* RbY(BH4)4 in Cmcm: ML-r2SCAN r2SCAN band gap before spin-orbit correction 6.3 eV
* RbAg5Te3 in P42/mnm: ML-r2SCAN r2SCAN band gap before spin-orbit correction 0.2 eV